Machine-learning estimates, not calculations

compound & method & remark & W$_{sep}$ [J/m²] \\
\hline
LaCuO$_2$(01$\bar{1}$2) covered by TaMoN(001) & ML-estimated r2SCAN+rVV10 & this method failed a lab check: work of separation & 1.3 \\
Fm-3m CoSi2(110) on Cmmm Nb5B6(010) & ML-estimated r2SCAN+rVV10 & - & 4.28 \\
Na(111) covered by PaIr$_3$(111) & ML-estimated r2SCAN+rVV10 & - & 1.86 \\
F-43m GaAs(111)B on P63mc ZnS(0001)A & ML-estimated r2SCAN+rVV10 & - & 2.07 \\
Pnma LaScO3(100) on P21/c XeF4(10-2) & ML-estimated r2SCAN+rVV10 & - & 2.61 \\
P4/nmm SrHBr(001) on Pnnm OsP2(101) & ML-estimated r2SCAN+rVV10 & - & 0.45 \\
Sc$_2$Se$_3$(001) covered by VRh$_3$(110) & ML-estimated r2SCAN+rVV10 & this method failed a lab check: work of separation & 2.17 \\
Fm-3m HfN(100) on P-4m2 CdZnTe2(001) [zincblende (100)] & ML-estimated r2SCAN+rVV10 & this method failed a lab check: work of separation & 1.23 \\
WSe$_2$(0001) covered by OsAl$_2$(101) & ML-estimated r2SCAN+rVV10 & - & 0.6 \\
ScTaO$_4$(110) covered by CoSi$_2$(110) & ML-estimated r2SCAN+rVV10 & this method failed a lab check: work of separation & 1.13 \\
Fe$_3$Al(100) covered by TiRe(100) & ML-estimated r2SCAN+rVV10 & - & 5.97 \\
ZnSnP$_2$(110) covered by Gd$_3$BiO$_3$(100) & ML-estimated r2SCAN+rVV10 & - & 1.28 \\